Estimated by a model fitted to DFT

compound, symmetry, case, theory, result
HfO2, Pca21, P on Hf's site next to Si on Hf's site, ML-estimated DFT-HSE06, Eb for Fermi level at the host's own trapped hole's level (energy released on pairing) 0.9 eV
sinoite (Si2N2O), -, Li_Si-Zn_Si complex, estimated DFT-HSE06, Eb for (Li_Si-Zn_Si)′′ formed from Li_Si′ + Zn_Si′ (energy released on pairing) 0.39 eV